Machine-learning estimates, not calculations

{"compound": "argutite (germanium dioxide)", "system": "scandium–iron complex (Sc_{Ge}–Fe_{Ge})", "method": "ML-HSE06 hybrid DFT", "remark": "shallow levels aren't counted", "(1-/0) defect level above the top of the valence band [eV]": 1.17}
{"compound": "wurtzite aluminum nitride", "space_group": "P6₃mc, #186", "system": "manganese–aluminum complex (Mn_{Al}–Al_{N})", "method": "ML-estimated HSE06 hybrid DFT", "remark": "shallow levels aren't counted", "(1-/0) defect level above the top of the valence band [eV]": 4.09}
{"compound": "monoclinic ZrO2", "space_group": "P21/c", "system": "Ag on Zr's site next to interstitial O", "method": "ML-estimated HSE06 hybrid DFT", "remark": "shallow levels aren't counted", "(5-/3-) defect level above the top of the valence band [eV]": 3.02}
{"compound": "polar orthorhombic hafnium oxide", "space_group": "Pca2₁, #29", "system": "yttrium–silicon complex (Y_{Hf}–Si_{O})", "method": "estimated HSE06 hybrid DFT", "remark": "shallow levels aren't counted", "(1+/3+) defect level above the top of the valence band [eV]": 2.96}
{"compound": "HfZrO4", "space_group": "Pc", "system": "Ba on Hf's site next to a vacancy of Zr, an ordered alloy", "method": "estimated HSE06 hybrid DFT", "remark": "shallow levels aren't counted", "(6-/4-) defect level above the top of the valence band [eV]": 2.64}
{"compound": "3C-SiC", "space_group": "F-43m", "system": "Al on C's site next to Au on C's site", "method": "ML-predicted HSE06 hybrid DFT", "remark": "shallow levels aren't counted", "(1-/0) defect level above the top of the valence band [eV]": 1.55}
{"compound": "c-silicon", "system": "platinum–palladium complex (Pt_{Si}–Pd_{Si})", "method": "ML-HSE06 hybrid DFT", "remark": "shallow levels aren't counted", "(1-/0) defect level above the top of the valence band [eV]": 0.83}
{"compound": "theta-alumina", "space_group": "C2/m, #12", "system": "titanium–gallium complex (Ti_{Al}–Ga_{Al})", "method": "ML-estimated HSE06 hybrid DFT", "remark": "shallow levels aren't counted", "(1-/0) defect level above the top of the valence band [eV]": 5.69}